Machine-learning estimates for real and hypothetical materials (not calculations):

ML-r²SCAN, against HSE06's band edges run on Sr4Ti3O10 [No. 139], cobalt-on-titanium substitution finished: ionisation energy of the defect's deepest level with respect to the closer band edge = 1.5 eV
ML-r²SCAN+U+rVV10 run on KTl2CrF6 [No. 225] finished: Young's modulus of elasticity = 45 GPa